These calculated values have been blurred a little, so none is exact

rock salt MgO, vacancy–Na defect pair (v_Mg–Na_Mg)
functional: approximate DFT-HSE06
pair binding energy (neutral defects, positive means attraction): 0.3 eV

quartz (SiO2) (P3221), Na–Mg defect pair (Na_i–Mg_Si)
functional: approximate DFT-HSE06
remark: the host may rearrange around Mg_Si(0)
pair binding energy (neutral defects, positive means attraction): 7.01 eV

beta-Ga2O3 (C2/m), vacancy–Ca defect pair (v_O–Ca_Ga)
functional: approximate DFT-HSE06
pair binding energy (neutral defects, positive means attraction): 2.31 eV

4H-SiC, N–Cl defect pair (N_C–Cl_C)
functional: approximate DFT-HSE06
pair binding energy ((Cl_C-N_C)^{2+} from Cl_C^{+} + N_C^{+}, positive means attraction): 0.65 eV

alpha-quartz GeO2 (P3121), N on O's site next to interstitial H
functional: approximate DFT-HSE06
pair binding energy ((N_O-H_i)^{2+} from N_O^{+} + H_i^{+}, positive means attraction): -0.93 eV

zinc blende GaP (F-43m), H–Te defect pair (H_i–Te_P)
functional: approximate DFT-HSE06
pair binding energy (EF at the CBM, positive means attraction): 1.12 eV

wurtzite AlN (P63mc), Ge on Al's site next to a vacancy of Al
functional: approximate DFT-HSE06
remark: v_Al can rearrange into a lower defect
pair binding energy ((Ge_Al-v_Al)^{0} from Ge_Al^{+} + v_Al^{-}, positive means attraction): 0.63 eV

Si-I, P–Ge defect pair (P_Si–Ge_Si)
functional: approximate DFT-HSE06
pair binding energy (neutral defects, positive means attraction): -0.33 eV

diamond-cubic Ge (Fd-3m), Sb–vacancy pair (E center) (v_Ge–Sb_Ge)
functional: approximate DFT-HSE06
pair binding energy ((Sb_Ge-v_Ge)^{-} from Sb_Ge^{+} + v_Ge^{2-}, positive means attraction): 1.05 eV

β-Si3N4 (P63/m), C on N's site next to Mg on Si's site
functional: approximate DFT-HSE06
remark: C_N–Mg_Si can rearrange into a lower defect
pair binding energy ((C_N-Mg_Si)^{+} from C_N^{+} + Mg_Si^{0}, positive means attraction): 1.51 eV

bixbyite In2O3 (Ia-3), F–Mg defect pair (F_i–Mg_In)
functional: approximate DFT-HSE06
remark: Mg_In–F_i can rearrange into a lower defect; F_i can rearrange into a lower defect
pair binding energy (EF at midgap, positive means attraction): -0.34 eV

monoclinic HfO2, Li–S defect pair (Li_i–S_O)
functional: approximate DFT-HSE06
remark: S_O–Li_i(+7) may not be converged; the host may rearrange around S_O–Li_i(+7); the host may rearrange around S_O(+6); S_O(+6) may not be converged; a level of S_O–Li_i may be missing
pair binding energy ((S_O-Li_i)^{7+} from S_O^{6+} + Li_i^{+}, positive means attraction): -1.13 eV

monoclinic ZnGaInO4 (P2/m), oxygen–gallium divacancy (v_O–v_Ga), an ordered alloy
functional: approximate DFT-HSE06
remark: v_Ga can rearrange into a lower defect
pair binding energy (EF at the CBM, positive means attraction): 2.65 eV

tetragonal SrTiO3 (I4/mcm), F on O's site next to Na on Sr's site
functional: approximate DFT-HSE06
remark: sensitive to the host's soft mode; the perfect host can distort, which the reference lacks
pair binding energy (neutral defects, positive means attraction): 2.97 eV

monoclinic ordered Hf0.5Zr0.5O2 (Pc), N–Ga defect pair (N_O–Ga_Hf), an ordered alloy
functional: approximate DFT-HSE06
remark: Ga_Hf–N_O(+4) has rearranged away from the named sites; the host may rearrange around N_O(+5); N_O(+5) may not be converged
pair binding energy ((Ga_Hf-N_O)^{4+} from Ga_Hf^{-} + N_O^{5+}, positive means attraction): 2.59 eV

α-Al2O3 (R-3c), F on O's site next to a vacancy of O
functional: approximate DFT-HSE06
pair binding energy ((F_O-v_O)^{0} from F_O^{+} + v_O^{-}, positive means attraction): 1.41 eV

α-GaN, Ga–Cd defect pair (Ga_i–Cd_Ga)
functional: approximate DFT-HSE06
pair binding energy (EF at the CBM, positive means attraction): 0.99 eV

C-type Y2O3, vacancy–Ge defect pair (v_Y–Ge_Y)
functional: approximate DFT-HSE06
remark: Ge_Y–v_Y(-4) may not be converged
pair binding energy ((Ge_Y-v_Y)^{4-} from Ge_Y^{-} + v_Y^{3-}, positive means attraction): -0.68 eV

monoclinic ZrO2 (P21/c), Ga on Zr's site next to Si on Zr's site
functional: approximate DFT-HSE06
remark: some electrons of Ga_Zr–Si_Zr(-3) may be the host's own; the host may rearrange around Ga_Zr–Si_Zr(-3); some electrons of Si_Zr(-2) may be the host's own
pair binding energy ((Ga_Zr-Si_Zr)^{3-} from Ga_Zr^{-} + Si_Zr^{2-}, positive means attraction): -0.46 eV

sinoite (Si2N2O), N–Al defect pair (N_O–Al_Si)
functional: approximate DFT-HSE06
pair binding energy (EF at the VBM, positive means attraction): -0.16 eV

diamond (C), Ge–B defect pair (Ge_C–B_C)
functional: approximate DFT-HSE06
pair binding energy ((B_C-Ge_C)^{+} from B_C^{-} + Ge_C^{0} + 2 h⁺, positive means attraction): 1.49 eV

zinc blende CdTe, P–Cl defect pair (P_Te–Cl_Te)
functional: approximate DFT-HSE06
pair binding energy (EF at the CBM, positive means attraction): 0.24 eV

zinc-blende SiGe (F-43m), As on Si's site next to a vacancy of Ge, an ordered alloy
functional: approximate DFT-HSE06
remark: As_Si–v_Ge(-2) can rearrange into a lower defect; v_Ge(-3) can rearrange into a lower defect
pair binding energy ((As_Si-v_Ge)^{2-} from As_Si^{+} + v_Ge^{3-}, positive means attraction): 1.78 eV

rutile (TiO2), vacancy–Nb defect pair (v_Ti–Nb_Ti)
functional: approximate DFT-HSE06
remark: sensitive to the host's soft mode
pair binding energy (Fermi level at the host's own trapped electron's level, positive means attraction): 0.6 eV

wurtzite ZnO, Na–Na defect pair (Na_Zn–Na_Zn)
functional: approximate DFT-HSE06
remark: a level of Na_Zn may be missing
pair binding energy (EF at midgap, positive means attraction): -0.42 eV

2H-MoS2 (P63/mmc), W–C defect pair (W_Mo–C_S)
functional: approximate DFT-HSE06
pair binding energy (neutral defects, positive means attraction): 0.33 eV

c-BN, H–Mg defect pair (H_i–Mg_B)
functional: approximate DFT-HSE06
pair binding energy ((Mg_B-H_i)^{2-} from Mg_B^{-} + H_i^{-}, positive means attraction): 0.08 eV

hexagonal La2O3 (P-3m1), Sr on La's site next to Zr on La's site
functional: approximate DFT-HSE06
remark: the host may rearrange around Sr_La–Zr_La(-1); a level of Zr_La(0) may be missing
pair binding energy ((Sr_La-Zr_La)^{-} from Sr_La^{-} + Zr_La^{0}, positive means attraction): -0.12 eV